Cd4BeS5 (space group I-4), Al on Be's site by ML-HSE (remark: further charges may be stable) => (+1/0) level relative to the valence band maximum 2.60 eV
InAgO2 (space group R-3m, rhombohedral), fluorine incorporated on the oxygen sublattice (F(O)) by ML-r2SCAN with HSE06 band edges (remark: further charges may be stable) => (+1/0) level relative to the valence band maximum 1.51 eV
CaO (space group Fm-3m, cubic), potassium in an interstitial position (K(i)) by ML-r2SCAN with HSE06 band edges (remark: further charges may be stable) => (+1/0) level relative to the valence band maximum 5.14 eV
Cd2HgSe3 (space group Cc, monoclinic), dysprosium incorporated on the cadmium sublattice (Dy(Cd)) by ML-DD-RSH-CAM (remark: further charges may be stable; 4f levels left out) => (+1/0) level relative to the valence band maximum 1.25 eV
SnMnMg2O6 (space group R3, rhombohedral), oxygen vacancy (V(O)) by ML-r2SCAN with HSE06 band edges (remark: further charges may be stable) => (+1/0) level relative to the valence band maximum 2.42 eV
Ba3MgSb2O9 (space group P63/mmc), C on O's site by ML-HSE (remark: further charges may be stable) => (+1/0) level relative to the valence band maximum 2.75 eV
GaLuSrSiO6 (space group P2_1/c, monoclinic), neodymium incorporated on the gallium sublattice (Nd(Ga)) by ML-HSE (remark: further charges may be stable; 4f levels left out) => (+1/0) level relative to the valence band maximum 0.85 eV
AuCa2Sb (space group Fm-3m, cubic), tungsten incorporated on the antimony sublattice (W(Sb)) by ML-r2SCAN+rVV10 with HSE06 band edges (remark: further charges may be stable) => (+1/0) level relative to the valence band maximum 0.02 eV
RhScF6 (space group R-3, rhombohedral), oxygen incorporated on the fluorine sublattice (O(F)) by ML-r2SCAN with HSE06 band edges (remark: further charges may be stable) => (+1/0) level relative to the valence band maximum 0.99 eV
Sr3BaO4 (space group Cmmm, orthorhombic), bromine incorporated on the oxygen sublattice (Br(O)) by ML-HSE (remark: further charges may be stable) => (+1/0) level relative to the valence band maximum 4.18 eV
InN (space group P6_3mc, hexagonal), silver incorporated on the indium sublattice (Ag(In)) by ML-HSE (remark: further charges may be stable) => (+1/0) level relative to the valence band maximum 0.20 eV
TaTiN3 (space group Ibca, orthorhombic), sulfur incorporated on the nitrogen sublattice (S(N)) by ML-HSE (remark: further charges may be stable) => (+1/0) level relative to the valence band maximum 1.64 eV